ZrO2 with a largely disordered La3Sr metal gate by ML-r²SCAN (remark: a learned potential made the glass) → unrelaxed work of adhesion 4.09 J/m²
bilayer of CrPS4 by ML-r2SCAN+rVV10 (remark: this method failed a lab check) → W_sep 0.254 J/m²
SrCaY2Se4 (space group P2/m) by ML-r2SCAN+rVV10 → plasma frequency ω_p 4.16 eV
amorphous Fe40Si33Hf16Pt11 oxide by ML-r²SCAN (remark: a learned potential made the glass) → static dielectric constant 10.0